BaPb on amorphous Al2O3 by ML-r²SCAN (remark: a learned potential made the glass) => W_sep (unrelaxed) 1.6 J m-2